Neural-network predictions for possibly hypothetical materials (not calculations)

With ML-DFT (PBEsol), we obtain for RhScW (#74) a net moment of 0.000 μB/atom.